Learned estimates of DFT results for possibly hypothetical materials (not first-principles results).

BaSrPbSi3O9 (space group P-1)
functional: ML-r²SCAN
ν of the strongest IR band: 932 cm-1

CuNbO(SO4) (space group Pnma, No. 62)
functional: ML-r2SCAN+U and HSE06
ν of the strongest IR band: 901 cm-1

K8Ba7Nb8PoS32 (space group P1)
functional: ML-r2SCAN+rVV10 and r2SCAN
ν of the strongest IR band: 387 cm-1

zircon-type erbium orthovanadate
functional: ML-r²SCAN
ν of the strongest IR band: 807 cm-1